These calculated values have been blurred a little, so none is exact

Task: estimate the approximate HSE06 hybrid DFT result for a pair made of a titanium atom occupying a hafnium lattice site and a scandium atom occupying a hafnium lattice site (Ti_Hf–Sc_Hf) in o-hafnium dioxide in Pca2₁.
Answer: (0/−) acceptor level above the valence band 1.07 eV